# Approximate values from a learned model for possibly hypothetical materials

- orthorhombic Sr2GeSe4 (Pnma, no. 62): ML-r²SCAN and r²SCAN+rVV10 εs 8.4
- amorphous As51Y30Ti19 oxide: ML-HSE (remark: a learned potential made the glass) predicted band gap Eg including band-tail states 4.51 eV
- La2BiO2(101)/Rb2Se(111) contact: ML-r²SCAN+rVV10 with HSE06 band edges (remark: this method failed a lab check) Schottky barrier to the conduction band 0.32 eV
- orthorhombic NiLaB3Te7 (110) (Cmme, no. 67), from the bulk band edges: ML-HSE IP 5.23 eV